According to ML-r²SCAN+U shifted to the HSE06 gap, SrSc₃(PO₄)₃ [P3m1] has a zero-frequency electronic birefringence Δn(0) of 0.028.
According to ML-r²SCAN+U+rVV10 shifted to the HSE06 gap, Ti2Ni2IrCl11 [C2/m] has a zero-frequency electronic birefringence Δn(0) of 0.149.
According to ML-r²SCAN+U+rVV10 shifted to the HSE06 gap, WFCl₃ [P-1] has a zero-frequency electronic birefringence Δn(0) of 0.29.
At the ML-r²SCAN+U shifted to the HSE06 gap level, Fr₂AgFeF₆ [Immm] shows a zero-frequency electronic birefringence Δn(0) of 0.0090.
According to ML-r²SCAN+U shifted to the HSE06 gap, MgMoF₅ [Fdd2] has a zero-frequency electronic birefringence Δn(0) of 0.0221.
At the ML-r²SCAN+U shifted to the HSE06 gap level, PbCrSbO₆ [P-31c] shows a zero-frequency electronic birefringence Δn(0) of 0.083.
According to ML-r²SCAN shifted to the HSE06 gap, Sr₂CoHfO₅ [Cmc2₁] has a zero-frequency electronic birefringence Δn(0) of 0.061.
According to ML-r²SCAN shifted to the HSE06 gap, TiGeO₄ [I-4m2] has a zero-frequency electronic birefringence Δn(0) of 0.030.
At the ML-r²SCAN+U shifted to the HSE06 gap level, HfV2Ga3O9 [P21/c] shows a zero-frequency electronic birefringence Δn(0) of 0.35.
At the ML-r²SCAN shifted to the HSE06 gap level, PbTaF₇ [P2₁/m] shows a zero-frequency electronic birefringence Δn(0) of 0.0169.
According to ML-r²SCAN shifted to the HSE06 gap, BaScAgSeS₂ [Cmcm] has a zero-frequency electronic birefringence Δn(0) of 0.104.
At the ML-r²SCAN+rVV10 shifted to the HSE06 gap level, C₆H₃ClF₅N [P-1] shows a zero-frequency electronic birefringence Δn(0) of 0.31.
According to ML-r²SCAN+rVV10 shifted to the HSE06 gap, GeSe [Imm2] has a zero-frequency electronic birefringence Δn(0) of 0.38.
According to ML-r²SCAN+rVV10 shifted to the HSE06 gap, TbErN₂O₈ [Aem2] has a zero-frequency electronic birefringence Δn(0) of 0.129.
According to ML-r²SCAN+U shifted to the HSE06 gap, NbCo₆O₁₁ [Cc] has a zero-frequency electronic birefringence Δn(0) of 0.097.
At the ML-r²SCAN+rVV10 shifted to the HSE06 gap level, Cs₃KSn₂Br₈ [P-1] shows a zero-frequency electronic birefringence Δn(0) of 0.090.